Machine-learning estimates for possibly hypothetical materials:

Zn2PbSe2S4 (space group P4/m, no. 83), interstitial hydrogen (H_{i}), Δμ at the growth limit of lowest defect ΔHf by ML-r2SCAN with HSE06 band edges (remark: further charges may be stable) -> formation energy E_f of the defect with charge -1 for a Fermi level at the top of the valence band 2.14 eV
ZrTiS4 (space group P-3m1, no. 164), vacancy on the titanium sublattice (V_{Ti}), Δμ at the growth limit of lowest defect ΔHf by ML-r2SCAN+rVV10 with HSE06 band edges (remark: further charges may be stable) -> formation energy E_f of the defect with charge -1 for a Fermi level at the top of the valence band 3.29 eV
Li2GeO3 (lithium metagermanate) (space group Cmc2_1, no. 36), substitutional nitrogen on the oxygen site (N_{O}), Δμ at the growth limit of lowest defect ΔHf by ML-r2SCAN with HSE06 band edges (remark: further charges may be stable) -> formation energy E_f of the defect with charge -1 for a Fermi level at the top of the valence band 5.25 eV
Ag2HgIn2S5 (space group Cm, no. 8), substitutional nickel on the mercury site (Ni_{Hg}), Δμ at the growth limit of lowest defect ΔHf by ML-r2SCAN with HSE06 band edges (remark: further charges may be stable) -> formation energy E_f of the defect with charge -1 for a Fermi level at the top of the valence band 1.53 eV